Task: estimate the ML-DFT-r2SCAN result for the (22-1) surface plane of monoclinic Au4MgY (space group C2/m, No. 12).
Answer: γ_surf 1.0 J m-2

Q: What does ML-DFT-r2SCAN give for the (201) surface plane of monoclinic TaZr2Sc3N6 (space group C2/m, No. 12)?
A: The γ_surf is 2.0 J m-2.

Q: What does ML-DFT-r2SCAN give for the (001) surface plane of tetragonal Cd2Ir2Dy (space group P4/nmm, No. 129)?
A: The γ_surf is 0.8 J m-2.

Task: estimate the ML-r2SCAN+rVV10 result for the (100) surface plane of monoclinic RbSnTe5V (space group C2/c, No. 15).
Answer: γ_surf 0.2 J m-2

Q: What does ML-DFT-r2SCAN give for the (100) surface plane of tetragonal Sn4Fe4Ca (space group P42/n, No. 86)?
A: The γ_surf is 0.8 J m-2.

Q: What does ML-DFT-PBEsol give for the (151) surface plane of orthorhombic Ru3Ta2Hf (space group Cmmm, No. 65)?
A: The γ_surf is 2.4 J m-2.

Q: What does ML-DFT-r2SCAN give for the (11-26) surface of Sc3BiCo8 (space group R3m)?
A: The γ_surf is 1.8 J m-2.

Task: estimate the ML-DFT-r2SCAN result for the (0001) surface plane of hexagonal InNiSc3 (space group P63/mmc, No. 194).
Answer: γ_surf 1.3 J m-2